Machine-learning estimates, not calculations

When P42/mnm SnO2(100) on P-3m1 SnSe2(0001) is calculated with ML-estimated r²SCAN+rVV10, the ideal work of separation is 0.29 J/m².